Neural-network predictions for materials that may not exist:

* Zr5Si3 on SiGe(001): ML-DFT (r2SCAN) interface energy E_int 0.78 J/m^2